Ca3Ac4Co3H27 (calcium actinium cobalt hydride) in Cm was studied in ML-DD-r²SCANH with spin-orbit coupling, where its bandgap difference (lowest direct − fundamental, DD-r2SCANH) equals 0.11 eV.
Cs2FeOsC6N6 in Fm-3m was studied in ML-DD-r²SCANH with spin-orbit coupling, where its bandgap difference (lowest direct − fundamental, DD-r2SCANH) equals 0.08 eV.
InPO4 in I4_1/a was studied in ML-DD-r²SCANH with spin-orbit coupling, where its bandgap difference (lowest direct − fundamental, DD-r2SCANH) equals 0.15 eV.
BeCaSi2C3 in P6_3/mmc was studied in ML-DD-r²SCANH, where its bandgap difference (lowest direct − fundamental, DD-r2SCANH) equals 1.19 eV.